tetragonal ordered MgGe0.5Si0.5P2 (I-4) by ML-DD-r2SCANH with spin-orbit coupling => difference between the lowest direct and fundamental band gaps (E_dir − Eg) in DD-r2SCANH 0.044 eV
trigonal B6AsP5 (P31m) by ML-DD-r2SCANH with spin-orbit coupling => difference between the lowest direct and fundamental band gaps (E_dir − Eg) in DD-r2SCANH 1.223 eV
cubic SrP2Rh2S9 (Pa-3) by ML-DD-r2SCANH with spin-orbit coupling => difference between the lowest direct and fundamental band gaps (E_dir − Eg) in DD-r2SCANH 0.029 eV
triclinic NpPbAg2Cl8 (P-1) by ML-DD-r2SCANH with spin-orbit coupling => difference between the lowest direct and fundamental band gaps (E_dir − Eg) in DD-r2SCANH 0.028 eV
InAlTe3 (Cmc21) by ML-DD-r2SCANH with spin-orbit coupling => difference between the lowest direct and fundamental band gaps (E_dir − Eg) in DD-r2SCANH 0.211 eV
monoclinic CaGeSe3 (P21/c) by ML-DD-r2SCANH with spin-orbit coupling => difference between the lowest direct and fundamental band gaps (E_dir − Eg) in DD-r2SCANH 0.039 eV
tetragonal InMgAuS4 (P4/nnc) by ML-DD-r2SCANH with spin-orbit coupling => difference between the lowest direct and fundamental band gaps (E_dir − Eg) in DD-r2SCANH 0.053 eV
orthorhombic ordered Ca0.75Sr0.25S (Pmmm) by ML-DD-r2SCANH with spin-orbit coupling => difference between the lowest direct and fundamental band gaps (E_dir − Eg) in DD-r2SCANH 0.067 eV